Surrogate-model predictions

Formula	Space group	Case	Method	Remark	Result
w-AlN	-	Sn on Al's site next to Ti on Al's site	ML-HSE06	-	neutral complex dissociation energy 0.66 eV
zinc-blende GaAs	-	vacancy left by a missing As atom and the Li_i defect on neighbouring sites	surrogate HSE06	-	association energy for v_As(-1) + Li_i(+1) → v_As–Li_i(0) 0.77 eV
monoclinic HfO2	-	1NN complex of one Ti atom in place of a host Hf atom with Be occupying one Hf site	ML-HSE06	-	energy gain upon Be_Hf(-2) + Ti_Hf(-2) → Be_Hf–Ti_Hf(-4) -0.53 eV
β-Ga2O3	-	nearest-neighbor pair of a missing O atom and Sc at a Ga site	ML-HSE06	shallow levels aren't counted	thermodynamic charge transition level (+2/0) from the valence band 2.79 eV
β-SiC	-	Be at a site normally held by C with B substituting for C as its nearest neighbour	ML-estimated HSE06	-	binding energy (positive if they attract) (B_C(0) + Be_C(0) → B_C–Be_C(0)) 1.17 eV
diamond cubic Si	-	complex of Ag on the Si site and Al on the Si site	surrogate HSE06	-	association energy for Ag_Si(+1) + Al_Si(-1) + h⁺ → Ag_Si–Al_Si(+1) 1.32 eV
TiO2	-	+3 state of interstitial P atoms, anatase	surrogate HSE06	-	rate-limiting migration barrier 1.7 eV
α-GaN	-	1NN complex of Ba substituting for Ga with the S_N substitutional defect	estimated HSE06	shallow levels aren't counted	+1/0 level, VBM-referenced 0.73 eV
monoclinic ZrO2	-	complex of the oxygen vacancy and a F_i interstitial	ML-estimated HSE06	shallow levels aren't counted	energy of the 0/-1 transition above the valence band top 4.38 eV
rutile SnO2	-	substitutional Sc on the Sn site as a nearest neighbour of the C_Sn substitutional defect	surrogate HSE06	-	binding energy of the +2 complex 1.18 eV
LiTaO3	R3c	sodium migration by the interstitial mechanism, rhombohedral, charge +1	ML-r2SCAN	-	rate-limiting migration barrier 1.32 eV
La2O3	P-3m1	interstitial Pt diffusion, hexagonal, charge +1	ML-estimated r2SCAN	-	migration barrier 1.1 eV